# Machine-learning estimates (not simulated directly)

Compound  Theory  Result
cubic potassium fluoride (100)/orthorhombic platinum dioxide (010) stack  ML-r2SCAN+rVV10 with HSE06 band edges  VBO (KF relative to PtO2) -0.9 eV
monoclinic Lu2WO6(100)/rhombohedral CuRhO2(01-12) stack  ML-r2SCAN+rVV10 with HSE06 band edges  VBO (Lu2WO6 relative to CuRhO2) -2.4 eV